Estimated by a model fitted to DFT

- Pnma ZrPtGe(001) on P-3m1 MgAl2C2(0001): ML-predicted r2SCAN+rVV10 (remark: this method failed a lab check: work of separation) work of separation 2.1 J/m²
- hexagonal CoSn (0001) grown on orthorhombic Pd$_{3}$S (001): ML-predicted r2SCAN+rVV10 work of separation 2.7 J/m²
- Sr (111) coating on BN (110) (zinc blende type): ML-predicted r2SCAN+rVV10 (remark: this method failed its lab check) work of separation 1.4 J/m²
- CuPd (110) coating on TaN (110) (rock salt type): ML-predicted r2SCAN+rVV10 (remark: this method has passed no lab check, and failed one on pairs that react) work of separation 3.8 J/m²
- cubic NdS (100) grown on cubic SrTiO$_{3}$ (110): ML-predicted r2SCAN+rVV10 (remark: this method failed a lab check: work of separation) work of separation 1.3 J/m²
- tetragonal Ir$_{3}$Si (101) grown on hexagonal Ta$_{2}$GaC (0001): ML-predicted r2SCAN+rVV10 work of separation 6.5 J/m²
- cubic TiW (110) [bcc (110)] grown on cubic ErNiSb (110): ML-predicted r2SCAN+rVV10 (remark: this method failed a lab check: work of separation) work of separation 3.5 J/m²
- orthorhombic Li$_{3}$PO$_{4}$ (100) grown on orthorhombic Cu$_{2}$HgSiS$_{4}$ (110): ML-predicted r2SCAN+rVV10 work of separation 0.3 J/m²
- monoclinic Sr$_{2}$Ru$_{3}$O$_{10}$ (100) grown on cubic BaMoO$_{3}$ (111): ML-predicted r2SCAN+rVV10 work of separation 3.2 J/m²
- cubic Ar (110) grown on cubic C (100): ML-predicted r2SCAN+rVV10 work of separation 0.4 J/m²
- Cmcm NbB(010) on Fd-3m Bi2Ir2O7(100): ML-predicted r2SCAN+rVV10 work of separation 4.2 J/m²
- Ba(110) on Y-ended YB2(0001) (aluminium diboride structure): ML-predicted r2SCAN+rVV10 (remark: this method has passed no lab check, and failed one on pairs that react) work of separation 1.1 J/m²
- cubic LaB$_{6}$ (111) grown on tetragonal Ba$_{2}$SnO$_{4}$ (001): ML-predicted r2SCAN+rVV10 (remark: this method failed a lab check: work of separation) work of separation 0.8 J/m²
- cubic Fe (100) grown on tetragonal Sm$_{2}$O$_{2}$Te (103): ML-predicted r2SCAN+rVV10 (remark: this method failed a lab check: work of separation) work of separation 1.7 J/m²
- hexagonal LiPd (10$\bar{1}$0) grown on orthorhombic Ca$_{2}$SiO$_{4}$ (100): ML-predicted r2SCAN+rVV10 (remark: this method failed a lab check: work of separation) work of separation 1.3 J/m²
- cubic Ag (110) grown on rhombohedral Bi (0001): ML-predicted r2SCAN+rVV10 work of separation 1 J/m²
- cubic Pt (100) grown on orthorhombic Pd$_{3}$Te$_{2}$ (010): ML-predicted r2SCAN+rVV10 work of separation 3.1 J/m²
- Tl (0001) coating on N-terminated TaN (0001) (tungsten carbide type): ML-predicted r2SCAN+rVV10 (remark: this method has passed no lab check, and failed one on pairs that react) work of separation 1.6 J/m²
- Pm-3m Pd3Sn(100) on Pm-3m YMg(100): ML-predicted r2SCAN+rVV10 work of separation 4 J/m²
- P4/mbm V3B2(110) on Pm-3n V3Ge(110): ML-predicted r2SCAN+rVV10 work of separation 6.4 J/m²
- hexagonal Pt$_{2}$Ge (10$\bar{1}$0) grown on cubic Rh (110): ML-predicted r2SCAN+rVV10 work of separation 4.1 J/m²
- tetragonal TiH$_{2}$ (101) grown on cubic ThN (100): ML-predicted r2SCAN+rVV10 work of separation 1.6 J/m²
- orthorhombic Cr$_{3}$C$_{2}$ (100) grown on cubic TbTe (100): ML-predicted r2SCAN+rVV10 work of separation 2.1 J/m²
- cubic TbMg (100) grown on cubic MnS (100): ML-predicted r2SCAN+rVV10 (remark: this method failed a lab check: work of separation) work of separation 2.1 J/m²